Task: estimate the ML model of a dielectric-dependent hybrid + spin-orbit coupling result for the PbTiO₃/Ba₀.₅Pb₀.₅TiO₃ heterojunction (substrate: La₀.₅Bi₀.₅AlO₃(001)) (remark: this method failed a lab check).
Answer: hole barrier from the first layer into the second 0.1 eV

Q: What does ML-r2SCAN+rVV10 give for cubic Mg₂Sn(111) with a cubic In₂O₃(110) overlayer (remark: this method failed a lab check)?
A: The work of separation is 1.9 J/m².

Task: estimate the ML-HSE06 hybrid DFT result for Mn2Ni2AgAs (P42nm).
Answer: predicted band gap 0.0 eV

Q: What does ML-r2SCAN meta-GGA give for Sn₃AsP₂O₁₂F₃ (C2/c)?
A: The electronic permittivity is 2.9.

Task: estimate the ML-r2SCAN+rVV10 result for Sn(CO₃)₂ (R3̄).
Answer: predicted band gap 3.9 eV

Task: estimate the ML-r2SCAN with hybrid band edges result for the La₀.₅Si₀.₅O₁.₀₇N₀.₄₆/InSb heterojunction (remark: a learned potential made the glass; this method failed a lab check).
Answer: electron barrier 3.3 eV

Q: What does ML-DD-RSH-CAM give for a V_{O} center in CsNa₂Ho(PO₄)₂ (P3̄m1) (remark: further charges may be stable; 4f levels left out)?
A: The transition level above valence band (+1/0) is 4.4 eV.

Q: What does ML-HSE06 hybrid DFT give for Ga on Ti's site in Ba2Ti3O8 (R3m) (remark: further charges may be stable)?
A: The transition level above valence band (0/-1) is 0.9 eV.

Task: estimate the ML-HSE06 hybrid DFT result for a V_{Ga} center in KZnGa₂P₃ (Ama2) (remark: further charges may be stable).
Answer: transition level above valence band (+1/0) 0.5 eV

Q: What does ML-r2SCAN+U give for LiFe₂Cu₆O₁₂ (F4̄3m)?
A: The mean electron mass is 1.5 m_e.

Q: What does ML-r2SCAN on a learned potential's paths give for Co migration by the vacancy mechanism in CoIr2Pt6 (Pmn21) (path: the easiest)?
A: The migration barrier is 1.6 eV.

Q: What does ML-r2SCAN+rVV10 give for amorphous Al₁₅.₈Si₁₂.₆Zr₇.₆O₆₄ (remark: a learned potential made the glass)?
A: The formation energy is -3.2 eV/atom.